Within ML-DFT-r2SCAN, a v_Ga (q = 0) center in Cu2In3Ga (P-4m2, #115) (Ga-rich) is found to have a defect formation enthalpy ΔHf of 0.9 eV.